Formula, Symmetry, Case, Method, Remark, Result
tetragonal AgCeSe2, "I4_1md, no. 109", v_{Se} defect, ML-hybrid DFT (HSE06), further charges may be stable, E(+/0) - E_VBM 0.85 eV
gallium silicon hafnium zirconium oxide glass (Ga0.65Si0.18Hf0.09Zr0.08O1.675), -, -, ML-r2SCAN with HSE06's shift, a learned potential made the glass; this method failed a lab check, estimated Tauc bandgap Eg 4.44 eV
cubic U3Ba4NaO12, "Im-3m, no. 229", -, ML-r2SCAN+U, -, modulus of elasticity in shear 54 GPa
tetragonal InAgSiS4, "I-4, no. 82", Ag_{In} defect, ML-hybrid DFT (HSE06), further charges may be stable, E(+/0) - E_VBM 0.15 eV
cubic ordered Mg0.75Zn0.25O, "P-43m, no. 215", "S_{O} defect, at the chemical potential limit most favorable to the defect", ML-r2SCAN with HSE06 band edges, further charges may be stable, E_form (EF at midgap) 1.54 eV
orthorhombic Ca2NPt2, "Immm, no. 71", -, ML-DFT (r2SCAN), -, ωp 4.56 eV
Bi3Se4 (0001)/indium phosphide (100) interface, -, -, ML-r2SCAN+rVV10, this method failed a lab check, work of separation 0.59 J m-2
monoclinic AgTlSbBr5, "C2/c, no. 15", -, ML-r2SCAN+rVV10, -, estimated bandgap energy 2.15 eV